Estimates, from a fitted model

ML-estimated atomic volume [Å³]
Cs3ZnCl4BrO3: 29.8
GaH9AsSi2: 13.21
NaBHC2F3: 12.16
TlAgAsO2F3: 15.94
tetragonal NiSiRh (space group P4/nmm, no. 129): 12.15
K3WClO4: 20.9
Gd2BaIrO6: 14.11
BaCr4S8: 18.71
orthorhombic GaCoSi2N3Cl5 (space group Imma, no. 74): 20.3
Nd3Pd2S8Br: 21.9
K4Ge5Sb8S24: 25.8
Ca2PBrO4: 15.08
CeCuSeO: 17.61
Fe4InO30Rb3Se9: 15.16
ScCrO: 12.52
Al2CuS4: 17.81